crystal & space group & system & method & remark & result \\
\hline
Fe$_{5}$ZnAl$_{6}$ & Cmmm & (010) surface & ML-r²SCAN & - & WF 4.55 eV \\
Pd$_{5}$SiSb & Cmcm & (010) surface & ML-RPBE & - & DFT-RPBE OH adsorption energy 0.63 eV \\
Mn3Al3FeTeO14 & P-1 & - & ML-r2SCAN+U and HSE06 & - & total (electronic + ionic) dielectric constant 13.7 \\
LiAc2AgO4 & P-1 & - & ML-r²SCAN & - & predicted band gap E$_{g}$ 2.55 eV \\
La$_{3}$Nb$_{2}$Sn$_{7}$Ir$_{4}$ & I$\bar{4}$2m & - & ML-GGA-PBEsol & - & heat of formation -0.55 eV atom⁻¹ \\
ZrOs/ZnO (0001) metal-semiconductor junction & - & - & ML-r2SCAN with HSE06 band edges & this method failed a lab check & n-SBH -0.70 eV \\
CsBaPaO$_{4}$ & I4mm & - & ML-r²SCAN & - & electron effective mass m* 16.6 m₀ \\
Nb$_{6}$YSi$_{2}$ & P$\bar{6}$2m & - & ML-r²SCAN & - & heat of formation -0.33 eV atom⁻¹ \\
CaPtGa & Pnma & (100) surface & ML-r²SCAN & - & surface formation energy 1.05 J/m2 \\
RbHf$_{2}$ZrNbN$_{5}$ & R3m & - & ML-r²SCAN & - & compression modulus 181 GPa \\
hexagonal MoS$_{2}$ (0001)/orthorhombic PtF$_{4}$ (110), coincidence cell 3 & - & - & ML-r2SCAN+rVV10 with HSE06 band edges & - & valence-band edge of MoS$_{2}$ above that of PtF$_{4}$ 1.83 eV \\
cubic ZnRh$_{2}$O$_{4}$ (100)/cubic BaSnO$_{3}$ (100), coincidence cell 3 & - & - & ML-r2SCAN+rVV10 with HSE06 band edges & - & valence-band edge of ZnRh$_{2}$O$_{4}$ above that of BaSnO$_{3}$ 0.28 eV \\
Zr$_{2}$Rh/ZnS (001) metal-semiconductor junction & - & - & ML-r²SCAN & - & areal energy density of the interface -0.58 J/m2 \\
Sc$_{2}$SiAs & Cmcm & - & ML-HSE & - & predicted band gap E$_{g}$ 0.00 eV \\
barium hexafluorostannate & R$\bar{3}$ & - & ML-r2SCAN+rVV10 & - & compression modulus 48.7 GPa \\
Cu6ZnGe & Pmm2 & - & ML-r²SCAN & - & predicted band gap E$_{g}$ 0.00 eV \\